Throughout this document, values are a machine-learned model's estimates of what the named functional would produce, not calculations or measurements. Some random noise has been added.

With ML-estimated DFT (r2SCAN), the segregation energy (dopant energy at the best interface site minus that inside the semiconductor) for sulfur on the Si sublattice sitting between the YTe (relaxed from COD 9008769) film and the Si (111) surface (remark: an idealized interface) is about -2.77 eV.
With the ML-estimated DFT (r2SCAN) functional, the segregation energy (best interface site versus semiconductor bulk, negative values favour pile-up) for indium substituting for Ge where Re meets Ge (100) (remark: an idealized interface) works out to about -0.9 eV.
In the ML-estimated DFT (r2SCAN) description of the Mn_i defect located at the Si (111)/Ta2B boundary (remark: an idealized interface), the segregation energy (final minus initial energy as the dopant leaves the semiconductor interior for the best interface site) is -3.2 eV.
Based on ML-estimated DFT (r2SCAN), the separation energy per unit area (after relaxation, impurity kept on the side that minimizes the energy) for the TiAl (101)/Hf-terminated SrHfO3 (010) (orthorhombic perovskite type) boundary decorated with 0.39 ML of carbon (remark: not checked against measurements) is estimated at 1.0 J/m².
Our ML-estimated DFT (r2SCAN) estimate of the best-site segregation energy (interface minus semiconductor interior) for a single indium atom replacing Ge at the junction of HfN (rock salt) and Ge (110) (remark: an idealized interface) is -0.48 eV.
The entry for Sb (0001) on Ta2O5 (100) (B-type pentoxide type) with chlorine at a dose of 6.6e14 cm^-2 where the two meet (remark: not checked against measurements) records the ML-estimated DFT (r2SCAN) work of adhesion (energy per area to part the interface into relaxed surfaces, leaving the impurity where the energy is lower) as about 0.1 J/m².
Turning to sodium at an interstitial site attached to a monovacancy with three Ga substituted in its first shell in diamond cubic elemental silicon (Fd-3m, cubic), the ML-estimated hybrid DFT (HSE06) capture energy (drop in energy on adding one neutral interstitial to the neutral cluster) amounts to 2.3 eV.
In the ML-estimated hybrid DFT (HSE06) description of Se substituting for O next to a H interstitial defect (Se_O–H_i) in cubic diindium trioxide, the pair binding energy (positive means attraction) for neutral pair from neutral constituents is about -0.04 eV.
The work of separation (relaxed, with the impurity staying on whichever surface gives the lower energy) that ML-estimated DFT (r2SCAN) assigns to SiC (11-20) (4H structure) covered first with 5.6e14 atoms/cm² of nitrogen and then with Al3Sc (111) (remark: not checked against measurements) is 2.84 J/m².
With the ML-estimated DFT (r2SCAN) functional, the work of separation (relaxed, with the impurity staying on whichever surface gives the lower energy) for GaN (10-10) (wurtzite type) covered first with hydrogen at an areal density of 5.3 nm^-2 and then with Nb (110) (remark: not checked against measurements) works out to about 2.4 J/m².
Next is vanadium in an interstitial position next to N in an interstitial position in quartz (silica) (No. 154), where ML-estimated hybrid DFT (HSE06) puts the pairing energy (neutral defects, > 0 is attractive) at about 5.9 eV.
ML-estimated r2SCAN+rVV10 predicts the relaxed interfacial work of separation for YB2 (10-11) (aluminium diboride type) covered first with 6.3 fluorine atoms per square nanometre and then with RuAl (110) (remark: this method has passed no lab check, and failed one on pairs that react) to be 1.20 J/m².
The table lists the ML-estimated hybrid DFT (HSE06) binding energy (drop in energy from two distant neutral defects to one neutral pair) for the nearest-neighbour configuration of the ruthenium adatom and one hafnium atom adsorbed on the sheet in 1L WSe2 as 2.4 eV.
Evaluating the work of adhesion (energy per area to part the interface into relaxed surfaces, leaving the impurity where the energy is lower) for Sn (100)/W2C (111) (ζ-Fe2N type) with boron at a dose of 8.2e14 cm^-2 between film and substrate (remark: not checked against measurements) with ML-estimated DFT (r2SCAN) gives 0.8 J/m².
The entry for Sr on Ti's site next to interstitial Au in rutile TiO2 (P42/mnm) records the ML-estimated hybrid DFT (HSE06) binding energy (positive if they attract) (between neutral defects) as 2.22 eV.
Turning to an interstitial gold atom where Au meets Si (100) (remark: an idealized interface), the ML-estimated DFT (r2SCAN) segregation energy (minimum dopant energy over interface sites minus its energy within the semiconductor) amounts to about -1.9 eV.
ML-estimated hybrid DFT (HSE06) pair binding energy (neutral defects, positive = bound) for a complex of a Cr interstitial and a Zn interstitial in diamond-cubic germanium (Fd-3m): 1.2 eV.
